Estimated by a model fitted to DFT

monoclinic Ga2O3, defect pair of vanadium in an interstitial position and hydrogen in an interstitial position / ML-HSE (remark: shallow levels aren't counted) / trap level E_t − E_v (3+/4+): 1.64 eV
zinc-blende GaAs, As_Ga-Cd_Ga complex / estimated HSE06 / pair binding energy (As_Ga(+2) + Cd_Ga(-1) → As_Ga–Cd_Ga(+1)): 0.62 eV
4H-SiC, S in place of one Si atom beside F at a C site / ML-estimated HSE06 / binding energy of the +1 complex: 2.47 eV
Al2O3, Na_Al–V_Al pair in charge state -5, θ-phase / ML-predicted r2SCAN / hopping barrier for long-range diffusion: 2.67 eV
hexagonal GaN, nearest-neighbor pair of interstitial Co and a V_N vacancy / ML-HSE06 (remark: shallow levels aren't counted) / transition level below conduction band (+3/+2): 2.55 eV
Hf0.5Zr0.5O2 in hafnia's polar orthorhombic form, with Hf and Zr in alternate (001) planes, single Te atom replacing O next to one Ta atom in place of a host Hf atom / surrogate HSE06 / binding energy of the pair in charge state -3: 1.22 eV
monoclinic HfO2 (space group P21/c), complex of F at an O site and Na at a Hf site / ML-predicted HSE06 / binding energy evaluated at the conduction band's bottom: 1.21 eV
wurtzite ZnO (space group P63mc), antimony at a zinc site next to a hydrogen interstitial / ML-predicted HSE06 (remark: shallow levels aren't counted) / charge transition level (+4/+2) below the conduction band minimum: 1.48 eV
zinc-blende InP (space group F-43m), Li_In-Te_P pair / ML-HSE06 (remark: shallow levels aren't counted) / location of ε(0/-1) above the valence band edge: 0.12 eV